Properties predicted by machine learning for possibly hypothetical materials:

## tetragonal KLa4Ag15 (P4/mmm)
ML-r2SCAN results
electronic density of states at the Fermi level N(EF): 0.483 per eV per atom

## tetragonal Ba5Ag4Zn (P4/mmm)
ML-r2SCAN results
electronic density of states at the Fermi level N(EF): 0.91 per eV per atom

## cubic BaRu4Te12 (Im-3)
ML-r2SCAN results
interband ε2 at 3 eV: 20.2

## monoclinic RhIr2Zn6 (C2/m)
ML-r2SCAN results
average elastic wave velocity vm: 2.52 km/s